# A fitted model's guesses for known or invented materials (not first-principles results)

Compound & Theory & Remark & Φ$_{Bn}$ [eV] \\
\hline
TiS$_{2}$–single-layer SnS$_{2}$ interface & ML-r²SCAN+rVV10 with HSE06 band edges & this method failed a lab check & 0.89 \\